Estimated by a model fitted to DFT

Calculations on Bi4Se3(0001) on a Sn(110) substrate with ML-r²SCAN+rVV10 yield a work of separation of 0.54 J/m^2.

Calculations on WC(10-11) on a LaOS(110) substrate with ML-r²SCAN+rVV10 (remark: this method failed a lab check: work of separation) yield a work of separation of 2.43 J/m^2.

With ML-r²SCAN+rVV10, we obtain for the VSi2(11−21)/Ce(001) interface (remark: this method has passed no lab check, and failed one on pairs that react) a work of separation of 2.96 J/m^2.

With ML-r²SCAN+rVV10, we obtain for ZnSiAs2(110) on a Cu3VSe4(110) substrate a work of separation of 0.8 J/m^2.

With ML-r²SCAN+rVV10, we obtain for ScSb(100) on a BPO4(100) substrate (remark: this method failed a lab check: work of separation) a work of separation of 0.45 J/m^2.

With ML-r²SCAN+rVV10, we obtain for Ir2Si(100) on a Ta2Ni(101) substrate a work of separation of 5.97 J/m^2.

Calculations on the baddeleyite-structured HfO2(−111)/Sc(0001) interface with ML-r²SCAN+rVV10 (remark: this method failed a lab check: a work of adhesion's change between two substrates) yield a work of separation of 2.24 J/m^2.

With ML-r²SCAN+rVV10, we obtain for Ag(100) on an AlInP2(100) [zincblende (110)] substrate (remark: this method failed a lab check: work of separation) a work of separation of 1.25 J/m^2.

Calculations on Pd(111) on a Cu3Al(100) substrate with ML-r²SCAN+rVV10 yield a work of separation of 4.01 J/m^2.

With ML-r²SCAN+rVV10, we obtain for Fm-3m BaF2(111) on P63mc ZnS(10-10) a work of separation of 0.45 J/m^2.

With ML-r²SCAN+rVV10, we obtain for the Nb-ended Nb2AlC(0001)/Pd(111) interface (remark: this method has passed no lab check, and failed one on pairs that react) a work of separation of 5.46 J/m^2.

Calculations on BaAg5(0001) on a ScB12(111) substrate with ML-r²SCAN+rVV10 yield a work of separation of 2.61 J/m^2.

With ML-r²SCAN+rVV10, we obtain for BaNb4O6(001) on a SnO2(110) substrate (remark: this method failed a lab check: work of separation) a work of separation of 1.54 J/m^2.

Calculations on cubic SrZrO3(110) on a BaSnO3(110) substrate with ML-r²SCAN+rVV10 yield a work of separation of 3.22 J/m^2.

Calculations on Pd3Sn(100) on a MoSi2(001) substrate with ML-r²SCAN+rVV10 yield a work of separation of 4.28 J/m^2.

Calculations on Fm-3m NdSe(100) on Im-3m Fe(110) with ML-r²SCAN+rVV10 yield a work of separation of 2.17 J/m^2.

With ML-r²SCAN+rVV10, we obtain for Ir(100) on a CaWO4(001) substrate (remark: this method failed a lab check: work of separation) a work of separation of 1.07 J/m^2.

With ML-r²SCAN+rVV10, we obtain for ZrSi2(001) on a Sm(0001) substrate a work of separation of 2.77 J/m^2.

With ML-r²SCAN+rVV10, we obtain for Al(111) on an AgAlTe2(101) substrate (remark: this method failed a lab check: work of separation) a work of separation of 0.81 J/m^2.

With ML-r²SCAN+rVV10, we obtain for hexagonal YSi2(10-10) on an Ag2F(10-10) substrate a work of separation of 1.97 J/m^2.

Calculations on R-3c InF3(10-14) on Fm-3m K2Pt(110) with ML-r²SCAN+rVV10 yield a work of separation of 1.72 J/m^2.

With ML-r²SCAN+rVV10, we obtain for t-HfO2(001) on a CaH2(001) substrate a work of separation of 1.02 J/m^2.

Calculations on AlF3(0001) on a Se(10-10) substrate with ML-r²SCAN+rVV10 yield a work of separation of 0.2 J/m^2.

Calculations on KNO3(11-20) on a Th2N2Te(103) substrate with ML-r²SCAN+rVV10 yield a work of separation of 0.76 J/m^2.

With ML-r²SCAN+rVV10, we obtain for ScPt(110) on a cubic La2O3(110) substrate (remark: this method failed a lab check: work of separation) a work of separation of 1.4 J/m^2.

Calculations on P-6m2 TaN(11-20) on R-3m YOF(01-12) with ML-r²SCAN+rVV10 (remark: this method failed a lab check: work of separation) yield a work of separation of 1.44 J/m^2.

With ML-r²SCAN+rVV10, we obtain for W2C(010) on an Ag2SiO3(010) substrate (remark: this method failed a lab check: work of separation) a work of separation of 3.35 J/m^2.

With ML-r²SCAN+rVV10, we obtain for PtSi(100) on a MgSiAs2(100) substrate (remark: this method failed a lab check: work of separation) a work of separation of 2.1 J/m^2.

With ML-r²SCAN+rVV10, we obtain for ZnSe(111)A on a GaAs(111)A substrate a work of separation of 0.87 J/m^2.

Calculations on Pm-3m TiIr3(110) on F-43m Li2AgSb(100) with ML-r²SCAN+rVV10 (remark: this method failed a lab check: work of separation) yield a work of separation of 2.7 J/m^2.

With ML-r²SCAN+rVV10, we obtain for I4/mcm V5Si3(100) on Pm-3m HfRu(110) a work of separation of 4.18 J/m^2.

With ML-r²SCAN+rVV10, we obtain for Fm-3m La(100) on P21/c TaON(100) (remark: this method failed a lab check: work of separation) a work of separation of 2.62 J/m^2.